Rough figures, taken from calculations and perturbed at random.

Question: For an Al₀.₅Ga₀.₅As₀.₆₂₅Sb₀.₃₇₅/AlSb₀.₀₆₂₅P₀.₉₃₇₅ heterostructure, pseudomorphic on GaAs(001), what is the hole barrier from Al₀.₅Ga₀.₅As₀.₆₂₅Sb₀.₃₇₅ into AlP₀.₉₃₇₅Sb₀.₀₆₂₅ in approximate HSE06 + SOC? Answer: about 0.79 eV.
According to approximate HSE06 + SOC, the hole barrier from InAs₀.₁₈₇₅P₀.₇₅Sb₀.₀₆₂₅ into Zn₀.₇₅Cd₀.₂₅S₀.₄₃₇₅Te₀.₅₆₂₅ for an InAs₀.₁₈₇₅P₀.₇₅Sb₀.₀₆₂₅/Zn₀.₇₅Cd₀.₂₅S₀.₄₃₇₅Te₀.₅₆₂₅ heterostructure, pseudomorphic on InP(110) equals about 0.4 eV.
Next is a Ga₀.₄₃₇₅Al₀.₅₆₂₅N/Al₀.₈₁₂₅In₀.₁₈₇₅N heterostructure, pseudomorphic on GaN(0001) (remark: this method failed a lab check: barrier for holes), where approximate HSE06 + SOC puts the hole barrier from Al₀.₅₆₂₅Ga₀.₄₃₇₅N into In₀.₁₈₇₅Al₀.₈₁₂₅N at about -0.10 eV.
Going by approximate HSE06 + SOC, the hole barrier from In₀.₁₈₇₅Ga₀.₈₁₂₅N into In₀.₁₂₅Al₀.₂₅Ga₀.₆₂₅N for a Ga₀.₈₁₂₅In₀.₁₈₇₅N/In₀.₁₂₅Al₀.₂₅Ga₀.₆₂₅N heterostructure, pseudomorphic on GaN(0001) (remark: this method failed a lab check: barrier for holes) should be 0.16 eV.
The predicted hole barrier from In₀.₂₅Al₀.₇₅As₀.₃₇₅P₀.₆₂₅ into Ge for In0.25Al0.75As0.375P0.625/Ge on GaAs(110), using approximate HSE06 + SOC, is about -1.3 eV.
